Estimates, from a fitted model

Columns: ML-estimated bulk modulus K [GPa]; ML-estimated enthalpy of formation [eV/atom]
V3Zn2Cl19 = 12 -1.18
Rb3Mg20In14 = 36 -0.16
Al4GeC4 = 170 -0.15
CsIO2 = 21 -1.10
Fe3PCl4O16 = 31 -0.71
LuAs0.75P0.25O4 = 160 -2.86
Tb3In5O12 = 160 -2.68
Gd0.5Tb0.5Pd3B0.44 = 150 -0.81
PrAl0.92Ga0.08Ge = 80 -0.75
Lu2Hf2O7 (lutetium hafnate) = 180 -3.80
Y3GaC = 90 -0.63
YCoP = 120 -1.17
Ti2AlC0.4N0.6 = 160 -1.04
Ag2CuF4 (Pbam, No. 55) = 57 -1.44
SrAl9F2 = 73 -0.87
GdCo6 = 130 -0.12
Sm2BaAl2O7 = 160 -3.63
ZrNbFe = 150 -0.18
KSNO = 17 -0.82
Mg3Be2CdFe4Se12 = 50 -0.76
RbP3 = 13 -0.33
Ga2Co = 130 -0.26
FeTe4 = 41 -0.09
Rb3FeBr6 = 15 -1.55